Estimates for ideal, clean interfaces

surrogate r2SCAN+rVV10 run on Al (100) [Fm-3m] on top of NiSi (001) [Pnma] finished: separation work = 2.47 J/m2